Estimated by a model fitted to DFT

Task: estimate the ML-predicted r2SCAN+rVV10 result for Fm-3m CsF(100) with a Pm-3m HfRu(110) overlayer (remark: this method failed a lab check: work of separation).
Answer: interfacial work of separation 0.84 J/m^2

Task: estimate the ML-predicted r2SCAN+rVV10 result for Pm-3m SrTl(111) with a Pm-3m FeNi3(111) overlayer.
Answer: interfacial work of separation 2.15 J/m^2

Task: estimate the ML-predicted r2SCAN+rVV10 result for Pm-3m Pd3Sn(111) on I4/mmm TiAl3(101).
Answer: interfacial work of separation 3.35 J/m^2

Q: What does ML-predicted r2SCAN+rVV10 give for P63/mmc Lu(10-10) on I4/mmm Sr4As2O(001) (remark: this method failed a lab check: work of separation)?
A: The interfacial work of separation is 1.15 J/m^2.